Surrogate-model predictions

- zircon-type ZrSiO4 (No. 141), Ni interstitial migration, 1+ charge state: surrogate r2SCAN meta-GGA migration barrier 0.4 eV
- rutile GeO2 (No. 136), C interstitial migration, neutral charge state: surrogate r2SCAN meta-GGA migration barrier 1.53 eV